# Output of a DFT surrogate for possibly hypothetical materials (not first-principles results)

Within ML-r2SCAN, Co3B2Si in P-3m1, no. 164 is found to have a bulk modulus of 270 GPa. Within ML-HSE06, K4Tl8Ge21S9 in P2_1, no. 4 is found to have a predicted band gap of 1.00 eV. Within ML-HSE06 with spin–orbit coupling, In0.5Al0.5As/In0.75Al0.25As0.3125P0.6875 on In0.25Al0.75As(001) (remark: this method failed a lab check) is found to have an electron barrier from the first layer into the second of -0.07 eV. Ba4PdTe3 in Cmmm, no. 65 was studied in ML-r²SCAN+rVV10, where its predicted band gap equals 1.31 eV. a-Hf3N4 in contact with 4H-SiC was studied in ML-r²SCAN with hybrid band edges (remark: a learned potential made the glass; this method failed a lab check), where its electron barrier equals -0.42 eV. the (100) SrCuSi2 surface in P2_1/m, no. 11 was studied in ML-r2SCAN, where its work function equals 2.60 eV. Selenium incorporated on the arsenic sublattice in TaRuAs in F-43m, no. 216 was studied in ML-HSE06 (remark: further charges may be stable), where its transition level above valence band (+1/0) equals 1.31 eV. IOSe in bilayer form was studied in ML-r²SCAN+rVV10 (remark: this method failed a lab check), where its work of separation equals 0.277 J/m². a KNbxSb1−xO3 (x = 0.5)/CaxPb1−xTiO3 (x = 0.5) heterostructure, (001) orientation, at the in-plane lattice constant of KTaO3 was studied in an ML model of a dielectric-dependent hybrid with spin–orbit coupling (remark: this method failed a lab check), where its electron barrier from the first layer into the second equals -0.64 eV. a Nb3Mo/a-Al2O3 gate stack was studied in ML-r2SCAN (remark: a learned potential made the glass; this method failed a lab check), where its effective work function equals 3.89 eV. Within ML-r2SCAN, silicon lithium germanium oxide glass (Si0.83Li0.12Ge0.05O1.82) (remark: a learned potential made the glass) is found to have a static dielectric constant of 4.43. the KZnF3(100)/SrBr2(001) heterojunction was studied in ML-r²SCAN+rVV10 with HSE06 band edges, where its valence offset (film less substrate) equals -1.97 eV. Within ML-r2SCAN, BeScPuO6 in P-31c, no. 163 is found to have a formation energy of -2.86 eV per atom. the (100) Si3P4 surface in P-43m, no. 215 was studied in ML-RPBE, where its adsorption energy of C by RPBE equals 3.54 eV. C-ended MoC(0001) with an Ir(001) overlayer was studied in ML-r²SCAN+rVV10 (remark: this method failed a lab check), where its work of separation equals 6.35 J/m². LiMgAsO4 in Pnma, no. 62 was studied in ML-HSE06, where its electronic permittivity equals 2.78. VAu2 on 3C-SiC(001) was studied in ML-r²SCAN with HSE06 band edges (remark: this method failed a lab check), where its electron barrier equals 0.42 eV. Si23O44(CO4) in C2, no. 5 was studied in ML-r²SCANh, where its formation energy equals -2.96 eV per atom. Within ML-HSE06, Br on Se's site in Ba2SeS in R-3m (remark: further charges may be stable) is found to have a transition level above valence band (+1/0) of 2.90 eV. The (301) surface of C2H2N4O12 in P21/m was studied in ML-r²SCAN+rVV10, where its ionization energy equals 7.98 eV. the (121) Mg2PuO4 surface in I4/m, no. 87 was studied in ML-r2SCAN, where its ionization energy equals 4.76 eV. CrPt5 in Cmmm, no. 65 was studied in ML-r²SCAN+rVV10, where its shear modulus equals 90 GPa. hafnium silicon aluminum oxide glass (Si/(Hf+Si+Al) = 0.33, Al/(Hf+Si+Al) = 0.17) was studied in ML-r²SCAN with HSE06's shift (remark: a learned potential made the glass; this method failed a lab check), where its predicted Tauc gap equals 5.88 eV. Within ML-HSE06, ordered Zr3Sn1.5Ge0.5O10 in P2/c, no. 13 is found to have a predicted band gap of 5.04 eV.